Ta₀.₂₉Sb₀.₁P₀.₃₉Te₀.₂₂ glass | ML-r2SCAN+rVV10 (remark: a learned potential made the glass) | formation energy per atom (E_form) -0.27 eV per atom
Bi₀.₈₄Si₀.₁₆O₁.₅₈ glass | ML-r2SCAN+rVV10 (remark: a learned potential made the glass) | formation energy per atom (E_form) -1.63 eV per atom
Zn₀.₄₃Si₀.₃₃B₀.₂₄O₁.₄₅ glass | ML-r2SCAN+rVV10 (remark: a learned potential made the glass) | formation energy per atom (E_form) -2.36 eV per atom
Sn₀.₁₄Ge₀.₁₅Se₀.₇₁ glass | ML-r2SCAN+rVV10 (remark: a learned potential made the glass) | formation energy per atom (E_form) -0.18 eV per atom
Ge₀.₀₄Sb₀.₁₃Se₀.₈₃ glass | ML-r2SCAN+rVV10 (remark: a learned potential made the glass) | formation energy per atom (E_form) -0.02 eV per atom
titanium calcium oxynitride glass (Ca/(Ti+Ca) = 0.07, N/(N+O) = 0.48) | ML-r2SCAN+rVV10 (remark: a learned potential made the glass) | formation energy per atom (E_form) -2.36 eV per atom
Ta₀.₆₃Hf₀.₂₈Zr₀.₀₉O₂.₃₁ glass | ML-r2SCAN+rVV10 (remark: a learned potential made the glass) | formation energy per atom (E_form) -3.26 eV per atom
Al₀.₃₈Ti₀.₂₉Zr₀.₂₃La₀.₁O₁.₇₆ glass | ML-r2SCAN+rVV10 (remark: a learned potential made the glass) | formation energy per atom (E_form) -3.43 eV per atom